| compound | symmetry | system | functional | remark | result |
|---|---|---|---|---|---|
| P-3m1 CaCd2P2(0001) on R-3m AgScO2(01-12) | - | - | ML-r²SCAN+rVV10 | this method failed a lab check | work of separation 0.78 J/m² |
| CuGa2 contact on H-terminated diamond(110) | - | - | ML-r²SCAN with HSE06 band edges | this method failed a lab check | electron barrier 4.91 eV |
| CsLaZnS3 (cesium lanthanum zinc sulfide) | Cmcm, orthorhombic | - | ML-r²SCAN+rVV10 | - | mean electron effective mass 0.67 electron masses |
| Dy-Zn-Ga compound DyZnGa5 | Cm, monoclinic | - | ML-r2SCAN meta-GGA | - | resistivity at 300 K 24.9 μΩ cm |
| TiCu contact on 4H-SiC(000-1) | - | - | ML-r2SCAN meta-GGA | - | interface energy 1.07 J/m² |
| La-Ru-Tl compound La5RuTl2 | Pbam, orthorhombic | (100) facet | ML-r2SCAN meta-GGA | - | work function 2.63 eV |
| amorphous Sb64Si36 oxide | - | - | ML-r²SCAN+rVV10 | a learned potential made the glass | density 4.48 g/cm³ |
| Sn2TiS6 (tin titanium sulfide) | P21/c, monoclinic | - | ML-r2SCAN meta-GGA | - | electronic permittivity 7.92 |